Output of a DFT surrogate for known or invented materials (not first-principles results):

## TiCd$_{14}$Se$_{16}$ (space group No. 113)
ML-r2SCAN+rVV10 results
G: 13.1 GPa

## Sr$_8$In$_5$Si$_5$Te$_{12}$Au$_5$ (space group No. 2)
ML-DFT-r2SCAN results
ε$_{elec}$ from r2SCAN: 10.4

## BaYNb2Zn2Ge3 (space group P-3m1)
ML-DFT-r2SCAN results
G: 46.3 GPa

## Nd8Lu3In3C6O17 (space group Pc)
ML-DFT-r2SCAN results
conduction-band effective mass: 1.19 m_e